formula	space group	theory	lowest principal unscreened plasma frequency [eV]
Hf5Zr4Sc4Si7	Pm	ML-r2SCAN	1.86
tetragonal MoCo₃Ga₂	#123	ML-r2SCAN	3.03
LaO2Sn2	P21/m	ML-r2SCAN	0.55
tetragonal Al₁₄InTe	#123	ML-r2SCAN	7.73
orthorhombic Ca₂Pd₆AlSn	#44	ML-r2SCAN	3.36
hexagonal YbAgGe	#189	ML-r2SCAN	2.11
hexagonal HfTaCAu	#187	ML-r2SCAN	2.71
Sr15Ga20Pt4Au6	Amm2	ML-r2SCAN	1.91
tetragonal CaAlPN	#129	ML-r2SCAN	0.88
SrCu6Ge4	P-6m2	ML-r2SCAN	4.49
monoclinic SrCa₂SnAs	#8	ML-r2SCAN	0.58
orthorhombic TaNi₅	#65	ML-r2SCAN	2.94
tetragonal Hf₂ZrTiO	#123	ML-r2SCAN	4.12
SrPd2Si2	I4/mmm	ML-r2SCAN	5.11
Zr5V5Sn5C3N2	P-31m	ML-r2SCAN	1.83
Ga4PdAg2	R-3m	ML-r2SCAN	6.12
orthorhombic Sr₆GePdRu₂Au₇	#63	ML-r2SCAN	1.57
AuGe2Zn5	I4/mmm	ML-r2SCAN	7.51
monoclinic Zr₃TiPN	#5	ML-r2SCAN	1.89
orthorhombic YSc₅Pd₆	#65	ML-r2SCAN	5.77
rhombohedral BaSr₇Sn₁₄Bi₃Pt₉	#166	ML-r2SCAN	1.65
orthorhombic Ag₅Zr₃	#65	ML-r2SCAN	3.10
tetragonal Nb₅CuSn₄	#123	ML-r²SCAN+rVV10	2.25
monoclinic Al₆Zn₅Ga₃Ag	#11	ML-r2SCAN	5.59
tetragonal LaFeRh	#129	ML-r2SCAN	2.56
hexagonal Ta₃Ti₈Mn₆Fe₂Cu₁₁	#176	ML-r2SCAN	1.72
N14AuMg	P4/mmm	ML-r2SCAN	0.76
Sc3FeC4	Immm	ML-r2SCAN	1.59
Y3Mg4Ge4	Immm	ML-r2SCAN	2.36
cubic La₃CBi	#221	ML-r2SCAN	4.14
tetragonal Ti₅Ir₄Cd	#123	ML-r2SCAN	2.66
Ti4AgSi4	C2/m	ML-r2SCAN	2.47